A fitted model's guesses for known or invented materials (not first-principles results).

ML-HSE predicts that Hg2V4ThCeO16 [P2_1, monoclinic] has an electronic permittivity of 4.12.

ML-r2SCAN+rVV10 with HSE06 band edges predicts that P63/mmc WSe2(0001) on Pnma Sb2Se3(100) has a valence offset (film less substrate) of 0.32 eV.

ML-PBE0 gives Ti2YLiO6 [R-3, rhombohedral] (remark: without LO-TO splitting) a top optical phonon of 732 cm⁻¹.

ML-r2SCAN+rVV10 gives Tb2O2Te(103)/Sr3GaN3(0001) (remark: this method failed a lab check) a work of separation of 1.13 J/m².

ML-r2SCAN+rVV10 gives MgBaGeS4 [R3c, rhombohedral] a bulk modulus of 37.9 GPa.

ML-r2SCAN+rVV10 predicts that Pd(100)/cubic C(111) (remark: this method failed a lab check) has a work of separation of 5.25 J/m².

ML-r2SCAN with HSE06 band edges gives Zr on the Sc site (Zr_Sc) in Sc3LaTe6 [P2_1/m, monoclinic] (at the allowed chemical potentials that minimize its formation energy) (remark: further charges may be stable) a formation energy with Fermi level in mid gap of -0.08 eV.

ML-r²SCAN gives a (10-14)-oriented PbBa2Sb2O8 surface [R-3m, rhombohedral] a surface energy of 0.49 J/m².

ML-r²SCAN predicts that KCaGd2ScHfO8 [P-421m] has an energy of formation of -3.46 eV per atom.

ML-r2SCAN+U+rVV10 gives BiVTl2I6 [P6_3cm, hexagonal] a mean electron mass of 0.97 electron masses.

ML-r2SCAN, quasi-harmonic to first order gives V3Co6Si2Sb2O22 [C2/c] a mean linear thermal expansion at 300 K by r2SCAN of 5.9 10⁻⁶/K.

ML-r2SCAN+rVV10 with HSE06 band edges predicts that a TiW(100) [bcc (100)] contact to MgF2(110) (remark: this method failed a lab check) has an electron barrier of 2.12 eV.

ML-r²SCAN predicts that a neutral vacancy on the Ti sublattice (V_Ti) in Nb2Ti2C3 [C2/m, monoclinic] (in the titanium-rich limit) has a defect formation energy of 5.72 eV.

ML-DD-r2SCANH with spin-orbit coupling gives KGeSb [Pnma, orthorhombic] an estimated band gap of 1.88 eV.

ML-r²SCAN predicts that Si3O4 [P-4, tetragonal] (at a temperature of 300 K) has an isotopically pure lattice thermal conductivity of 16.3 W/(m K).

ML-r²SCAN gives InTl2Cl9 [Pbam, orthorhombic] an electronic permittivity by r2SCAN of 3.53.